Compound  Symmetry  Case  Theory  Remark  Result
BL As2S3 (SG #2)  -  -  ML-r2SCAN+rVV10  this method failed a lab check  interfacial work of separation 0.261 J m-2
CaTe (100) (Fm-3m)/NdS (100) (Fm-3m) interface  -  -  ML-r2SCAN+rVV10  this method failed a lab check  separation work 0.75 J m-2
Ca2AuSb  Fm-3m, cubic  indium dopant on an antimony site (InSb)  ML-HSE06  further charges may be stable  (-/0) acceptor level above the valence band 0.00 eV
I4/mcm CoSn2(101) on P63/mmc AgAlO2(10-10)  -  -  ML-r2SCAN+rVV10 with HSE06 band edges  this method failed a lab check  n-type barrier height 0.70 eV
Si2S7P7  R3m, rhombohedral  -  ML-r2SCAN  -  high-frequency relative permittivity 5.09
amorphous Ge44Nb12Se44  -  -  ML-r2SCAN+rVV10  a learned potential made the glass  elastic modulus 39.2 GPa
Si0.72Ta0.28O2.14 glass  -  -  ML-HSE06  a learned potential made the glass  estimated E_gap (incl. tail states) 5.36 eV
ordered Y2Mg0.5Zn0.5Ru  R-3m, rhombohedral  -  ML-r2SCAN  -  unscreened plasma frequency 3.76 eV
lutetium sesquitelluride  Immm, orthorhombic  (001)-oriented surface, from the bulk band edges  ML-r2SCAN+rVV10  -  E_vac − E_VBM 5.23 eV
Ti0.4Zr0.34Hf0.26O2 glass  -  -  ML-r2SCAN+rVV10  a learned potential made the glass  energy of formation from the elements -3.55 eV/atom
SrZnGe3  I4mm, tetragonal  (101)-oriented surface  ML-r2SCAN  -  surface formation energy 0.62 J m-2
CoIn7Si8  P-1, triclinic  (1-11)-oriented surface  ML-RPBE  -  E_ads(H) from RPBE -0.23 eV
amorphous Ge9Se53Te38  -  -  ML-r2SCAN+rVV10  a learned potential made the glass  density 4.91 g/cm³
yttrium monotelluride  Fm-3m, cubic  -  ML-r2SCAN  -  ΔEf -1.50 eV/atom
AlBOxNy glass (Al:B = 83:17, O:N = 70:30)  -  -  ML-r2SCAN+rVV10  a learned potential made the glass  energy of formation from the elements -2.50 eV/atom
tetrafluorophosphorane  Pbcm, orthorhombic  (100)-oriented surface  ML-r2SCAN+rVV10  -  E_vac − E_VBM 9.01 eV
LaGa0.75Sc0.25O3/SrHfO3 heterostructure on SrSnO3(001)  -  -  an ML model of a dielectric-dependent hybrid + SOC  this method failed a lab check  conduction band step from the first layer to the second layer -0.31 eV
Ni8Al2P  Immm, orthorhombic  (110)-oriented surface  ML-r2SCAN  -  work function Φ 4.60 eV
Ba2OTe (001) (P4/nmm)/AlInP2 (001) (P-4m2) [zincblende (100)] interface  -  -  ML-r2SCAN+rVV10  this method failed a lab check  separation work 0.59 J m-2
rhodium orthovanadate  Cmm2, orthorhombic  -  ML-r2SCAN+U  -  ΔEf -1.75 eV/atom
glassy Fe0.61Ta0.39  -  -  ML-r2SCAN  a learned potential made the glass  energy of formation from the elements 0.14 eV/atom
BaCuSn2  Cmcm  (110) surface  ML-r2SCAN  -  E_ads(H) from r2SCAN -0.09 eV
FrKHfO3  Ima2, orthorhombic  cobalt dopant on an oxygen site (CoO)  ML-r2SCAN with HSE06 band edges  further charges may be stable  (0/+) donor level above the valence band 2.61 eV
V(110) on SrMoO3(110) (cubic perovskite structure)  -  -  ML-r2SCAN+rVV10  this method failed a lab check  ideal work of separation (W_sep) 3.62 J m-2